Estimated by a model fitted to DFT

With estimated HSE06, we obtain for K_W-Hf_W in tungstenite (tungsten(IV) sulfide) (space group P6_3/mmc) an E_b (positive means attraction) for Hf_W^- + K_W^- ⇌ (Hf_W-K_W)^2- of 0.71 eV.

Calculations on Sc_Hf-Mo_Hf in o-hafnium(IV) oxide (space group Pca2_1) with ML-estimated HSE06 yield an E_b (positive means attraction) for Mo_Hf^3- + Sc_Hf^- ⇌ (Mo_Hf-Sc_Hf)^4- of -0.31 eV.

With ML-predicted HSE06, we obtain for Ti_Si-Ge_C in zinc-blende carborundum (remark: shallow levels aren't counted) a (0/+) level relative to the valence band maximum of 0.52 eV.

With ML-predicted HSE06, we obtain for W on In's site next to interstitial F in zinc-blende InP (space group F-43m) (remark: shallow levels aren't counted) a (+/2+) level relative to the valence band maximum of 0.69 eV.

With ML-predicted HSE06, we obtain for Hf_Mg-Ga_Mg in magnesium monoxide an E_b (positive means attraction) for Ga_Mg^- + Hf_Mg^+ ⇌ (Ga_Mg-Hf_Mg)^0 of 0.99 eV.

With ML-predicted HSE06, we obtain for Ta_Sn-C_O in tetragonal rutile tin(IV) oxide (remark: shallow levels aren't counted) a (5+/7+) level relative to the valence band maximum of 0.85 eV.

With ML-HSE06, we obtain for Be on Al's site next to La on Al's site in alpha-Al2O3 (space group R-3c) (remark: shallow levels aren't counted) a (0/+) level relative to the valence band maximum of 1.2 eV.

With surrogate HSE06, we obtain for V_Zr-W_Hf in hafnium zirconate (space group Pc) (ordered alloy) an E_b (positive means attraction) for W_Hf^2+ + V_Zr^4- ⇌ (W_Hf-V_Zr)^2- of 1.95 eV.

With estimated HSE06, we obtain for Au migration by the interstitial mechanism in ZrO2 (space group P42/nmc) (tetragonal, charge +1) a migration barrier of 1.5 eV.

With ML-predicted HSE06, we obtain for K_i-As_C in diamond (carbon) an E_b (positive means attraction) for As_C^0 + K_i^+ ⇌ (As_C-K_i)^+ of 0.22 eV.

Calculations on Al on Ca's site next to In on Ca's site in CaF2 (space group Fm-3m) with ML-estimated HSE06 yield an E_b (positive means attraction) for Al_Ca^+ + In_Ca^- ⇌ (Al_Ca-In_Ca)^0 of 1.15 eV.

With surrogate r2SCAN, we obtain for Br migration by the interstitial mechanism in ZnTe (space group F-43m) (zinc-blende, charge +3) a migration barrier of 0.96 eV.

With ML-HSE06, we obtain for Cr_i-Mn_Mo in molybdenite (moly disulfide) (space group P6_3/mmc) (remark: shallow levels aren't counted) a (0/+) level relative to the valence band maximum of 1.14 eV.

Calculations on Be on Ga's site next to interstitial Cu in β-Ga2O3 (space group C2/m) with ML-HSE06 yield an E_b (positive means attraction) for Be_Ga^0 + Cu_i^2+ ⇌ (Be_Ga-Cu_i)^2+ of 1 eV.

With ML-r2SCAN, we obtain for diffusion of interstitial S in β-trisilicon tetranitride (q=+2) a migration barrier of 0.79 eV.

With ML-HSE06, we obtain for Co_i-Ag_La in A-type lanthanum sesquioxide (remark: shallow levels aren't counted) a (2-/-) level relative to the valence band maximum of 4.3 eV.

With ML-r2SCAN, we obtain for V_O-mediated Te_O diffusion in α-quartz germanium(IV) oxide (q=0) a migration barrier of 3.5 eV.

With estimated HSE06, we obtain for H_i-C_Zn in zinc-blende ZnS an E_b (positive means attraction) for neutral defects of 2.45 eV.

With estimated HSE06, we obtain for K_Si-Al_Si in hafnon (hafnium(IV) silicate) an E_b (positive means attraction) for Al_Si^0 + K_Si^2+ ⇌ (Al_Si-K_Si)^2+ of 0.72 eV.

With ML-HSE06, we obtain for Ni_i-Mn_Al in aluminium nitride (remark: shallow levels aren't counted) a (-/0) level relative to the valence band maximum of 3.41 eV.

With estimated HSE06, we obtain for Y_Ga-Sc_Ga in indium gallium zinc oxide (space group P2/m) (ordered alloy) an E_b (positive means attraction) for Sc_Ga^0 + Y_Ga^+ ⇌ (Sc_Ga-Y_Ga)^+ of 0.09 eV.

Calculations on H_i-Cu_Ga in gallium mononitride with surrogate HSE06 yield an E_b (positive means attraction) for Cu_Ga^2- + H_i^+ ⇌ (Cu_Ga-H_i)^- of 2.21 eV.

Calculations on N migration by the interstitial mechanism in Y2O3 (space group Ia-3) (bixbyite, charge -1) with surrogate r2SCAN yield a migration barrier of 1.44 eV.

Calculations on diffusion of interstitial Mn in zinc-blende boron monoarsenide (q=+2) with ML-estimated r2SCAN yield a migration barrier of 1.87 eV.